Machine-learning estimates, not calculations

Formula; Symmetry; Case; Theory; Result
β-Ga2O3; -; Mo substituting for Ga in the first coordination shell of Sc on the Ga sublattice; ML-HSE06; binding energy for Mo_Ga(+2) + Sc_Ga(0) → Mo_Ga–Sc_Ga(+2) 0.02 eV
zinc-blende SiGe; F-43m; complex of B on the Si site and Bi on the Ge site, an ordered alloy; ML-estimated HSE06; binding energy, neutral complex from neutral partners 1.66 eV